{"compound": "amorphous lanthanum indate/4H-SiC insulator-semiconductor interface", "method": "ML-r2SCAN with hybrid band edges", "remark": "a learned potential made the glass; this method failed a lab check", "electron barrier height [eV]": -1.26}
{"compound": "amorphous Zr0.8Pr0.2O1.9/SiGe3 insulator-semiconductor interface", "method": "ML-r2SCAN with hybrid band edges", "remark": "a learned potential made the glass; this method failed a lab check; 4f levels left out", "electron barrier height [eV]": 2.01}
{"compound": "amorphous Hf0.6Ga0.4O1.8/indium phosphide insulator-semiconductor interface", "method": "ML-r2SCAN with hybrid band edges", "remark": "a learned potential made the glass; this method failed a lab check", "electron barrier height [eV]": 2.10}
{"compound": "amorphous B0.7Lu0.3O0.91N0.39/gallium nitride insulator-semiconductor interface", "method": "ML-r2SCAN with hybrid band edges", "remark": "a learned potential made the glass; this method failed a lab check", "electron barrier height [eV]": 2.97}
{"compound": "amorphous Ga0.6Si0.4O1.03N0.44 on GaAs", "method": "ML-r2SCAN with hybrid band edges", "remark": "a learned potential made the glass; this method failed a lab check", "electron barrier height [eV]": 0.98}
{"compound": "amorphous Si0.7Ta0.3O1.31N0.56/silicon insulator-semiconductor interface", "method": "ML-r2SCAN with hybrid band edges", "remark": "a learned potential made the glass; this method failed a lab check", "electron barrier height [eV]": 1.18}
{"compound": "amorphous Ta0.6Zr0.4O2.3/SiGe insulator-semiconductor interface", "method": "ML-r2SCAN with hybrid band edges", "remark": "a learned potential made the glass; this method failed a lab check", "electron barrier height [eV]": 1.15}
{"compound": "amorphous La0.9Y0.1O1.5/InAlAs2 insulator-semiconductor interface", "method": "ML-r2SCAN with hybrid band edges", "remark": "a learned potential made the glass; this method failed a lab check", "electron barrier height [eV]": 1.82}
{"compound": "amorphous Lu0.9Tm0.1O1.5/1L tungsten diselenide insulator-semiconductor interface", "method": "ML-r2SCAN with hybrid band edges", "remark": "a learned potential made the glass; this method failed a lab check; 4f levels left out", "electron barrier height [eV]": 2.39}
{"compound": "amorphous Al0.6Ho0.4O1.5/4H-SiC insulator-semiconductor interface", "method": "ML-r2SCAN with hybrid band edges", "remark": "a learned potential made the glass; this method failed a lab check; 4f levels left out", "electron barrier height [eV]": 0.75}
{"compound": "amorphous Sc0.7Zr0.3O1.65/4H-SiC insulator-semiconductor interface", "method": "ML-r2SCAN with hybrid band edges", "remark": "a learned potential made the glass; this method failed a lab check", "electron barrier height [eV]": 0.48}
{"compound": "amorphous Ba0.7Ti0.3O1.3/silicon insulator-semiconductor interface", "method": "ML-r2SCAN with hybrid band edges", "remark": "a learned potential made the glass; this method failed a lab check", "electron barrier height [eV]": 1.36}
{"compound": "amorphous Al0.6Si0.4O1.7/gallium antimonide insulator-semiconductor interface", "method": "ML-r2SCAN with hybrid band edges", "remark": "a learned potential made the glass; this method failed a lab check", "electron barrier height [eV]": 3.13}
{"compound": "amorphous Hf0.6La0.4O1.31N0.33/4H-SiC insulator-semiconductor interface", "method": "ML-r2SCAN with hybrid band edges", "remark": "a learned potential made the glass; this method failed a lab check", "electron barrier height [eV]": 0.30}
{"compound": "amorphous Y0.7Al0.3O1.09N0.27/silicon insulator-semiconductor interface", "method": "ML-r2SCAN with hybrid band edges", "remark": "a learned potential made the glass; this method failed a lab check", "electron barrier height [eV]": 1.48}
{"compound": "amorphous Ti0.8Mg0.2O1.54N0.17/gallium nitride insulator-semiconductor interface", "method": "ML-r2SCAN with hybrid band edges", "remark": "a learned potential made the glass; this method failed a lab check", "electron barrier height [eV]": 0.54}